Machine-learning estimates, not calculations

crystal & method & remark & work of separation W_sep [J/m²] \\
\hline
Nb3Sn(100)/Cu3NbS4(110) & surrogate r2SCAN+rVV10 & this method failed a lab check: work of separation & 2.2 \\
P63/mmc Cr2AlC(0001) on P4/mmm BaNb4O6(001) & surrogate r2SCAN+rVV10 & - & 2.1 \\
ZrRu(111)/Ti2C(111) & surrogate r2SCAN+rVV10 & - & 4.6 \\
Pm-3n Nb3Ge(110) on Fd-3m ZnAl2S4(110) & surrogate r2SCAN+rVV10 & this method failed a lab check: work of separation & 2.3 \\
ZrS(001)/Ru2Si(010) & surrogate r2SCAN+rVV10 & - & 2 \\
RbAlF4(100)/Cu3PSe4(110) & surrogate r2SCAN+rVV10 & - & 0.3 \\
V3Sn(110)/Rb2SnCl6(110) & surrogate r2SCAN+rVV10 & this method failed a lab check: work of separation & 1.8 \\
TiSi2(010) [Cmcm]/Cu3VS4(100) & surrogate r2SCAN+rVV10 & this method failed a lab check: work of separation & 1.6 \\
NiSi2(110)/La2Zr2O7(110) & surrogate r2SCAN+rVV10 & this method failed a lab check: work of separation & 0.9 \\
Hf2Ge(101)/MgCN2(01-12) & surrogate r2SCAN+rVV10 & this method failed a lab check: work of separation & 1.1 \\
Im-3m Fe(110) on I41/amd YSi2(103) & surrogate r2SCAN+rVV10 & - & 3.4 \\
zinc-blende BN(100)/BaTe(100) & surrogate r2SCAN+rVV10 & - & 0.8 \\
IrO2(110)/Nb3Si2(100) & surrogate r2SCAN+rVV10 & - & 4.4 \\
Cmcm TaB(001) on P-6m2 WN(0001) & surrogate r2SCAN+rVV10 & - & 6 \\
ZrC(001) (rock salt type)/Ti(0001) interface & surrogate r2SCAN+rVV10 & this method has passed no lab check, and failed one on pairs that react & 3.5 \\
AlF3(01−12) (rhombohedral trifluoride type)/V(110) interface & surrogate r2SCAN+rVV10 & this method failed a lab check: a work of adhesion's change between two substrates & 1 \\